Machine-learning estimates, not calculations

- α-quartz SiO2 (space group P3221), Nb on Si's site next to Y on Si's site: estimated DFT-HSE06 pairing energy ((Nb(Si)-Y(Si))^× formed from Nb(Si)^• + Y(Si)′, energy cost of separating the pair) 1.33 eV
- m-ZrO2, nearest-neighbor In(Zr)–Mn(Zr) pair: ML-DFT-HSE06 (remark: shallow levels aren't counted) (2-/-) level's depth below the conduction band minimum 3.04 eV
- hexagonal La2O3 (space group P-3m1), Fe on La's site next to Ge on La's site: ML-estimated DFT-HSE06 pairing energy (neutral defects, energy cost of separating the pair) 1.67 eV
- h-BN (space group P63/mmc), Cl on N's site next to Mg on B's site: surrogate DFT-HSE06 (remark: shallow levels aren't counted) (+/2+) level relative to the valence band maximum 0.22 eV
- antiferrodistortive SrTiO3, nearest-neighbor Be(Sr)–Re(Ti) pair: ML-estimated DFT-HSE06 (remark: shallow levels aren't counted) (3+/4+) level relative to the valence band maximum 0.22 eV
- beta-Si3N4, nearest-neighbor Be(i)–C(i) pair: surrogate DFT-HSE06 (remark: shallow levels aren't counted) (+/2+) level relative to the valence band maximum 1.38 eV
- HfZrO4 (space group Pc), La on Zr's site next to interstitial N, an ordered alloy: ML-predicted DFT-HSE06 (remark: shallow levels aren't counted) (0/+) level's depth below the conduction band minimum 3.54 eV
- Y2O3 (space group Ia-3), Na migration by the interstitial mechanism, bixbyite, charge +1: ML-estimated DFT-r2SCAN migration barrier 1.42 eV
- monoclinic HfO2 (space group P21/c), As on Hf's site next to interstitial H: ML-predicted DFT-HSE06 pairing energy ((As(Hf)-H(i))′′′′ formed from As(Hf)′′′ + H(i)′, energy cost of separating the pair) 0.07 eV
- α-Ge, nearest-neighbor In(Ge)–Cr(i) pair: surrogate DFT-HSE06 pairing energy (Fermi energy at the conduction band edge, energy cost of separating the pair) 0.49 eV
- wurtzite AlN (space group P6_3mc), nearest-neighbor Ba(Al)–Ca(Al) pair: estimated DFT-HSE06 (remark: shallow levels aren't counted) (-/0) level's depth below the conduction band minimum 4.18 eV
- α-SnO, nearest-neighbor Be(Sn)–Cu(i) pair: estimated DFT-HSE06 pairing energy ((Be(Sn)-Cu(i))′ formed from Be(Sn)′′ + Cu(i)^•, energy cost of separating the pair) 1.11 eV
- wurtzite ZnO, interstitial Zr (Zr(i)) diffusion, charge state +2: surrogate DFT-r2SCAN migration barrier 1.15 eV
- diamond cubic Si (space group Fd-3m), nearest-neighbor Al(Si)–Vac(Si) pair: estimated DFT-HSE06 pairing energy (Fermi energy at mid-gap, energy cost of separating the pair) 1.2 eV
- bulk 2H-WSe2, interstitial Zr (Zr(i)) diffusion, charge state +1: surrogate DFT-r2SCAN migration barrier 1.73 eV
- zinc-blende InP, interstitial O (O(i)) diffusion, charge state -2: ML-estimated DFT-r2SCAN migration barrier 1.85 eV
- zircon-type HfSiO4, nearest-neighbor Zn(Hf)–Co(i) pair: estimated DFT-HSE06 pairing energy (Fermi energy at the conduction band edge, energy cost of separating the pair) -0.12 eV
- wurtzite GaN (space group P63mc), C on N's site next to Ca on Ga's site: estimated DFT-HSE06 (remark: shallow levels aren't counted) (-/0) level relative to the valence band maximum 0.84 eV
- rhombohedral LaAlO3 (space group R-3c), nearest-neighbor P(Al)–F(i) pair: ML-estimated DFT-HSE06 (remark: shallow levels aren't counted) (+/2+) level's depth below the conduction band minimum 4.8 eV
- sinoite (Si2N2O), nearest-neighbor Sc(Si)–Vac(O) pair: ML-estimated DFT-HSE06 pairing energy (Fermi energy at the valence band edge, energy cost of separating the pair) 1.96 eV
- cubic diamond (C), nearest-neighbor Te(C)–Ti(C) pair: ML-DFT-HSE06 pairing energy ((Te(C)-Ti(C))^× formed from Te(C)^× + Ti(C)^×, energy cost of separating the pair) 1.39 eV
- α-Al2O3, nearest-neighbor Ti(Al)–F(i) pair: ML-DFT-HSE06 pairing energy ((Ti(Al)-F(i))′′ formed from Ti(Al)′ + F(i)′, energy cost of separating the pair) 0.06 eV
- beta-Ga2O3, nearest-neighbor B(Ga)–Cu(i) pair: surrogate DFT-HSE06 pairing energy ((B(Ga)-Cu(i))^••• formed from B(Ga)^• + Cu(i)^••, energy cost of separating the pair) 0.49 eV
- 3C-SiC (space group F-43m), C on Si's site next to Zn on Si's site: estimated DFT-HSE06 (remark: shallow levels aren't counted) (-/0) level relative to the valence band maximum 0.5 eV
- bixbyite In2O3, vacancy-assisted diffusion of substitutional N on O sites, charge state +3: ML-DFT-r2SCAN migration barrier 1.51 eV
- TaN (space group P-6m2), Sn migration by the vacancy mechanism, WC-type, on Ta's site, paired with a vacancy of Ta: surrogate DFT-r2SCAN migration barrier 3.62 eV
- 2H-MoS2 (space group P63/mmc), F on S's site next to interstitial Cl: surrogate DFT-HSE06 pairing energy (Fermi energy at the conduction band edge, energy cost of separating the pair) 1.15 eV
- zinc-blende Si0.5Ge0.5 (space group F-43m), nearest-neighbor Au(Ge)–Co(i) pair, an ordered alloy: estimated DFT-HSE06 (remark: shallow levels aren't counted) (2-/-) level relative to the valence band maximum 1.01 eV
- sphalerite (ZnS), nearest-neighbor P(S)–K(i) pair: ML-DFT-HSE06 pairing energy (neutral defects, energy cost of separating the pair) 3.35 eV
- InGaZnO4 (space group P2/m), nearest-neighbor As(Zn)–Si(O) pair, an ordered alloy: surrogate DFT-HSE06 pairing energy ((As(Zn)-Si(O))^•••••••• formed from As(Zn)^••• + Si(O)^•••••, energy cost of separating the pair) -2.91 eV
- CdTe (space group F-43m), Sr migration by the vacancy mechanism, zinc-blende, on Cd's site, paired with a vacancy of Cd, charge -2: ML-estimated DFT-r2SCAN migration barrier 1.66 eV
- zinc-blende GaP, interstitial Sr (Sr(i)) diffusion, charge state +2: surrogate DFT-HSE06 migration barrier 1.46 eV